Machine-learning estimates, not calculations

{"formula": "α-Al2O3", "case": "Ga_O-N_i associate", "xc": "ML-predicted HSE06", "remark": "shallow levels aren't counted", "ε(+/0) − E_v [eV]": 3.61}
{"formula": "rutile TiO2", "sg": "P42/mnm", "case": "Re on Ti's site next to interstitial Li", "xc": "surrogate HSE06", "remark": "shallow levels aren't counted", "ε(2+/+) − E_v [eV]": 2.88}